Rough figures, taken from calculations and perturbed at random.

The approximate r2SCAN prediction for the segregation energy from bulk In₀.₅Al₀.₅As of Se replacing As or P at the interface of In₀.₅Al₀.₅As grown on InP(001) (0.72×10¹⁴/cm²) is about -0.09 eV.
For the Hf(Ge)–Y(Ge) center in quartz-type germanium(IV) oxide (remark: the host may rearrange around Hf_Ge–Y_Ge(+1); a lower state of Hf_Ge–Y_Ge(+1) may be missing; the host may rearrange around Hf_Ge–Y_Ge(+2)), approximate PBE0 gives the (2+/1+) double donor level above the valence band as 0.96 eV.
What does approximate HSE06 give for the segregation energy from bulk In₀.₅Ga₀.₅As of N replacing As or P at the interface of In₀.₅Ga₀.₅As grown on InP(001) (1.43×10¹⁴/cm²)? about -0.15 eV.
As for Fe migration by the vacancy mechanism in BN (F-43m, zinc-blende, on B's site, paired with a vacancy of B, charge -3, unpaired electrons: 1), the migration barrier for 3D percolation with approximate HSE06 comes out at 3.94 eV.
Evaluating the migration energy barrier along the [0 0 1] direction for Sc migration by the vacancy mechanism in HfO2 (P21/c, monoclinic, on Hf's site, paired with a vacancy of Hf, charge -5) (remark: The guest and the vacancy have formal charges of one sign, so they may repel, and be kept together only by the definition) with approximate HSE06 gives 2.7 eV.
The approximate HSE06 result for the segregation energy from bulk Al₀.₅Ga₀.₅As of Zn in place of Al or Ga at the interface of Al0.5Ga0.5As on GaAs(001) (1.56×10¹⁴ per cm²) is -0.12 eV.
This section concerns Laᵢ diffusion in zircon-type ZrSiO₄ (triply positive) (remark: In r2SCAN a form with the displaced host atom further from the guest, or the host further rearranged, lies up to 0.2 eV below the lowest compact form), whose migration energy barrier along the [0 0 1] direction in approximate HSE06 is 1.53 eV.
Evaluating the relative energy of an interstitial in bulk silicon (main interface site as zero) for the Br interstitial at the interface between Si₀.₅Ge₀.₅ and the Si(110) substrate (1.19×10¹⁴/cm²) (remark: another sort of site lies lower; the alloy is an ordered stand-in) with approximate HSE06 gives 0.20 eV.
The conduction-band edge of WSTe above that of HfSe₂ that approximate r2SCAN+rVV10 with HSE06 band edges assigns to 1L-WSTe/1L-HfSe₂ (remark: unreliable, as it has next to no gap) is about 1.09 eV.
In approximate HSE06, the segregation energy from bulk GaAs associated with tellurium substituted for arsenic at the interface of Al₀.₂₅Ga₀.₇₅As grown on GaAs(001) (1.56×10¹⁴/cm²) is -0.01 eV.
This section concerns WTeSe on HfS2 (remark: this method failed a lab check: barrier for holes), whose valence-band edge of HfS₂ above that of WTeSe in approximate r2SCAN+rVV10 with HSE06 band edges is -1.46 eV.
Approximate HSE06 (VASP, unrelaxed, spin: True) ΔΦ_Bn for B for Si in plane 3 (site 1, with 4 Si as neighbours) at a contact of amorphous Ti0.50Si0.50 on Si, wide sample 1: 0.12 eV.
